Estimates for ideal, clean interfaces

formula; functional; interfacial work of separation [J/m^2]
orthorhombic Pd3Te2(110)/hexagonal WB2(0001) interface; ML-predicted r2SCAN+rVV10; 3.8